Rough figures, taken from calculations and perturbed at random

compound & symmetry & system & functional & remark & result \\
\hline
alpha-aluminium oxide & R$\bar{3}$c & N–H complex (N$_{O}$–H$_{i}$) & approximate HSE06 hybrid DFT & - & transition level above valence band (+2/+1) 0.86 eV \\
diamond cubic elemental silicon & - & Ga–P complex (Ga$_{Si}$–P$_{Si}$) & approximate HSE06 hybrid DFT & - & binding energy (positive if they attract) (between neutral defects) 2.61 eV \\
tetragonal HfSiO$_4$ (hafnium orthosilicate) & I4$_1$/amd & Al–P complex (Al$_{Si}$–P$_{Si}$) & approximate HSE06 hybrid DFT & Al_Si–P_Si(-2) has rearranged away from the named sites & binding energy (positive if they attract) (Al_Si(-1) + P_Si(-1) → Al_Si–P_Si(-2)) -0.06 eV \\
fcc nickel & - & diffusion of the Ge$_{Ni}$-v$_{Ni}$ complex & approximate r2SCAN meta-GGA & - & migration barrier (in all three dimensions) 1.38 eV \\